Neural-network predictions (not calculations)

Compound & Functional & Remark & Unrelaxed W$_{sep}$ [J/m²] \\
\hline
largely disordered Pt$_3$La/SiO$_2$ interface & ML-r2SCAN & a learned potential made the glass & 1.72 \\
SbTa/HfO$_2$ interface, with 4.5 O/nm² at the interface & ML-r2SCAN & a learned potential made the glass & 2.09 \\
Hf$_3$Ca/HfSiO$_4$ interface & ML-r2SCAN & a learned potential made the glass & 2.50 \\
crystalline Mo$_3$SbN$_4$/HfO$_2$ interface & ML-r2SCAN & a learned potential made the glass & 1.61 \\
InZr/ZrO$_2$ interface & ML-r2SCAN & a learned potential made the glass & 2.14 \\
crystalline WTi/Al$_2$O$_3$ interface & ML-r2SCAN & a learned potential made the glass & 3.65 \\
largely disordered HfNi/ZrO$_2$ interface & ML-r2SCAN & a learned potential made the glass & 4.53 \\
crystalline Ni$_3$Pt/Al$_2$O$_3$ interface, with 4.5 O/nm² at the interface & ML-r2SCAN & a learned potential made the glass & 1.79 \\
Co$_3$Cr/HfO$_2$ interface & ML-r2SCAN & a learned potential made the glass & 2.33 \\
Pt$_3$Mg/HfO$_2$ interface, with 2 O/nm² at the interface & ML-r2SCAN & a learned potential made the glass & 2.86 \\
Ru$_3$W/ZrO$_2$ interface & ML-r2SCAN & a learned potential made the glass & 2.27 \\
Ru$_3$Mn/HfO$_2$ interface, with 7 O/nm² at the interface & ML-r2SCAN & a learned potential made the glass & 2.20 \\
LuSn/ZrO$_2$ interface, with 7 O/nm² at the interface & ML-r2SCAN & a learned potential made the glass & 3.95 \\
crystalline InYN$_2$/Al$_2$O$_3$ interface & ML-r2SCAN & a learned potential made the glass & 1.91 \\
largely disordered CaCd/HfO$_2$ interface, with 2 O/nm² at the interface & ML-r2SCAN & a learned potential made the glass & 3.10 \\
crystalline RuRh/Al$_2$O$_3$ interface & ML-r2SCAN & a learned potential made the glass & 1.30 \\
Re$_3$W/HfO$_2$ interface & ML-r2SCAN & a learned potential made the glass & 2.85 \\
BiCr on amorphous SiO2 & ML-r2SCAN & a learned potential made the glass & 0.04 \\
crystalline Mo$_3$TiN$_4$/SiO$_2$ interface & ML-r2SCAN & a learned potential made the glass & 0.82 \\
CaIr/SiO$_2$ interface & ML-r2SCAN & a learned potential made the glass & 1.94 \\
crystalline Mo$_3$Al/HfO$_2$ interface & ML-r2SCAN & a learned potential made the glass & 2.41 \\
largely disordered Mg$_3$Nb/Al$_2$O$_3$ interface & ML-r2SCAN & a learned potential made the glass & 2.41 \\
Y$_3$Ba/ZrO$_2$ interface & ML-r2SCAN & a learned potential made the glass & 3.93 \\
Zr$_3$Ni/ZrO$_2$ interface & ML-r2SCAN & a learned potential made the glass & 4.00 \\